These calculated values have been blurred a little, so none is exact

1. β-Ga2O3, complex of fluorine in place of one oxygen atom and substitutional hafnium on the gallium sublattice: approximate HSE06 binding energy with pair and constituents neutral -1.03 eV